Estimates for ideal, clean interfaces

## film of Co2MnGe(110) (Fm-3m) on LaCuO2(11-20) (R-3m)
ML-r2SCAN+rVV10 results
remark: this method failed a lab check: work of separation
interface separation energy: 1.4 J/m^2

## film of PrMg(100) (Pm-3m) on YGe3(010) (Cmcm)
ML-r2SCAN+rVV10 results
interface separation energy: 3.2 J/m^2